# Estimates from a network trained on simulations for materials that may not exist (not calculations)

* Tl3SbSe3 (P213), neutral Se vacancy, Se-rich: ML-r2SCAN+rVV10 E$_{form}$ 1.7 eV